At the ML-DFT (r2SCAN) level, Nb2Pd9Rh [No. 123] shows an Im ε_inter at ħω = 2 eV of 39. At the ML-DFT (r2SCAN) level, Ni2WO5 [No. 12] shows a vibrational Helmholtz energy A_vib at 298 K of 39 meV per atom. According to ML-DFT (r2SCAN), La2InMo2 [No. 127] has an abs. cross section per particle volume (small sphere in water, 700–1350 nm) of 4.0 μm²/μm³. According to ML-DFT (r2SCAN), AlGa2Re6Ag2Pt3Au [No. 166] has an elastic stiffness C12 of 162 GPa.